Estimates for ideal, clean interfaces

Crystal	Method	Remark	Work of separation [J/m^2]
P21/m PbTi3O7(100) on Pnma GdScO3(100)	estimated r²SCAN+rVV10	-	1.66
rutile RuO2(100)/tetragonal PrOBr(001)	estimated r²SCAN+rVV10	this method failed a lab check: work of separation	0.32
P63/mmc Ti3SiC2(0001) on Pnma CaH2(001)	estimated r²SCAN+rVV10	this method failed a lab check: work of separation	1.7
cubic ScPt(110)/hexagonal GaN(11-20)	estimated r²SCAN+rVV10	this method failed a lab check: work of separation	3.24